ML-r²SCAN predicts that the CdS(000-1)/V3B2 interface has an interface energy of 0.77 J/m².
ML-r²SCAN predicts that paired Ge-on-Si and Si-on-Ge antisites in Ti2GeSi (space group No. 11) (charge: 0) has an energy to exchange two nearby atoms of 0.07 eV.
ML-r2SCAN with HSE06 band edges predicts that In_i in CaIn2Se4 (space group No. 227) (at the chemical potential limit most favorable to the defect) (remark: further charges may be stable) has a formation energy with Fermi level in mid gap of 0.15 eV.
ML-r²SCAN predicts that SiO2/HfO2 (amorphous, oxide dipole layer with Ce/Ge = 50/50) (remark: a learned potential made the glass; this method failed a lab check; the HfO2 is largely crystalline) has a threshold shift of -0.401 V.
ML-r2SCAN+rVV10 gives Pm-3m CsBr(110) on P31c Si3N4(10-10) (remark: this method failed a lab check) a work of separation of 0.98 J/m².
ML-r2SCAN+rVV10 with HSE06 band edges gives Pnma Sr3GeO(100) on F-43m GaAs(110) a valence offset (film less substrate) of 0.65 eV.
ML-r2SCAN+rVV10 with HSE06 band edges gives F_S in Ba2TiS4 (space group No. 11) (at the chemical potential limit most favorable to the defect) (remark: further charges may be stable) a formation energy with Fermi level in mid gap of 0.88 eV.
ML-r2SCAN with HSE06 band edges gives the 4H-SiC(0001)/Ca interface (remark: this method failed a lab check) an electron barrier of 1.22 eV.
ML-r²SCAN gives the (0001) facet of Mn2Fe4GeSi (space group No. 166) a surface energy of 1.96 J/m².
ML-r2SCAN+rVV10 predicts that a-Si0.66Y0.23Zr0.11Ox (remark: a learned potential made the glass) has a Young's modulus of 80 GPa.
an ML model of a learned potential predicts that a-SiScOx (Si:Sc = 95:5) has a density of 2.22 g/cm³.
ML-r²SCAN predicts that EuI3O9 (space group P21/c) has an electronic permittivity of 4.16.
ML-RPBE predicts that the (021) facet of ZrW6C (space group No. 59) has an adsorption energy of OH by RPBE of -1.53 eV.
ML-r2SCAN+rVV10 predicts that C9H12ClN (space group No. 2) has a hole mass of 7.9 m_e.
ML-r²SCAN gives pyrochlore Bi2Pt2O7 a bulk modulus of 194 GPa.
ML-r2SCAN+D3 predicts that a-Ge–Se–S (14 at.% Ge, 41 at.% Se and 45 at.% S) (remark: a learned potential made the glass) has a formation energy of -0.04 eV/atom.
ML-r²SCAN gives NZP-type KZr2(PO4)3 (temperature: 300 K) an isotopically pure lattice thermal conductivity of 1.41 W/(m K).
ML-r2SCAN+rVV10 gives two-layer PbBi2O2S2 (remark: this method failed a lab check) a work of separation of 0.384 J/m².
ML-r2SCAN+rVV10 gives a-Si–B–Te–Se (10 at.% Si, 34 at.% B, 20 at.% Te and 36 at.% Se) (remark: a learned potential made the glass) a Young's modulus of 27.4 GPa.
ML-r²SCAN predicts that paired Os-on-Mn and Mn-on-Os antisites in Os2MnGa (space group No. 225) (charge: 0) has an energy to exchange two nearby atoms of 0.39 eV.
ML-r²SCAN gives the (20-21) facet of La3In6BO10F10 (space group No. 194) an ionization energy of 6.41 eV.
ML-r²SCAN gives La2Ni4RhSi3 (space group No. 115) a plasma frequency of 3.64 eV.
ML-HSE06 predicts that the (20-25) facet of Sr2Ru3O8 (space group No. 166) (from the bulk band edges) has an ionization energy of 4.93 eV.
ML-r2SCAN+rVV10 predicts that amorphous Ge26Si21Se53 (remark: a learned potential made the glass) has a density of 3.98 g/cm³.